Machine-learning estimates, not calculations

ML-predicted DFT-HSE06 predicts that a N–Mn defect pair ($\mathrm{N_{i}}$–$\mathrm{Mn_{Al}}$) in AlN (aluminum nitride) (remark: shallow levels aren't counted) has a transition level above valence band (-2/-4) of 5.47 eV.

surrogate DFT-HSE06 predicts that Cl on N's site next to I on N's site in wurtzite GaN in P63mc (remark: shallow levels aren't counted) has a transition level above valence band (+4/+2) of 2.22 eV.

surrogate DFT-HSE06 predicts that a Be–Lu defect pair ($\mathrm{Be_{i}}$–$\mathrm{Lu_{Hf}}$) in monoclinic hafnium oxide in P2$_{1}$/c has a binding energy (positive if they attract) (between neutral defects) of 3.79 eV.

surrogate DFT-r2SCAN predicts that diffusion of interstitial Ta in SiC (silicon carbide) in P6$_{3}$mc (4H, charge state +3) has a migration barrier of 2.15 eV.

estimated DFT-HSE06 predicts that a Ta–Mg defect pair ($\mathrm{Ta_{B}}$–$\mathrm{Mg_{B}}$) in c-boron nitride has a binding energy (positive if they attract) (between neutral defects) of 4.69 eV.

surrogate DFT-HSE06 predicts that a Cl–Cl defect pair ($\mathrm{Cl_{i}}$–$\mathrm{Cl_{i}}$) in GaAs (gallium arsenide) has a binding energy (positive if they attract) (Cl_i(-1) + Cl_i(-1) → Cl_i–Cl_i(-2)) of 0.24 eV.

ML-DFT-HSE06 gives a Cu–As defect pair ($\mathrm{Cu_{Zn}}$–$\mathrm{As_{O}}$) in ZnO (zinc oxide) a binding energy (positive if they attract) (As_O(0) + Cu_Zn(0) → As_O–Cu_Zn(0)) of 0.94 eV.

surrogate DFT-r2SCAN predicts that diffusion of interstitial I in SiO$_{2}$ (silica) in P3$_{2}$21 (α-quartz, charge state +1) has a migration barrier of 0.47 eV.

estimated DFT-HSE06 predicts that a Cu–C defect pair ($\mathrm{Cu_{La}}$–$\mathrm{C_{Al}}$) in rhombohedral perovskite lanthanum aluminate (remark: shallow levels aren't counted) has a transition level above valence band (-1/-3) of 4.83 eV.

ML-DFT-HSE06 predicts that an Y–I defect pair ($\mathrm{Y_{Zr}}$–$\mathrm{I_{O}}$) in baddeleyite (zirconia) has a binding energy (positive if they attract) (I_O(+1) + Y_Zr(-1) → I_O–Y_Zr(0)) of 0.52 eV.

estimated DFT-HSE06 predicts that P on S's site next to Sr on Mo's site in 2H-MoS2 in P63/mmc has a binding energy (positive if they attract) (P_S(-1) + Sr_Mo(0) → P_S–Sr_Mo(-1)) of 0.73 eV.

ML-DFT-HSE06 predicts that a C–Sn defect pair ($\mathrm{C_{i}}$–$\mathrm{Sn_{La}}$) in hexagonal lanthanum oxide has a binding energy (positive if they attract) (Sn_La(+1) + C_i(0) → Sn_La–C_i(+1)) of 1.25 eV.

surrogate DFT-HSE06 gives diffusion of the $\mathrm{F_{P}}$-$\mathrm{V_{P}}$ complex in GaP (gallium phosphide) (charge state -1) a migration barrier of 2.64 eV.